Machine-learning estimates, not calculations

* α-aluminum(III) oxide, C interstitial paired with a substitutional Fe impurity at the Al site: ML-estimated HSE06 (remark: shallow levels aren't counted) (+3/+1) transition level above the valence band 2.25 eV
* monoclinic gallium sesquioxide, substitutional Zn impurity at the Ga site paired with a substitutional Na impurity at the Ga site: surrogate HSE06 complex binding energy (positive if bound) for n-type limit, EF = Ec -0.81 eV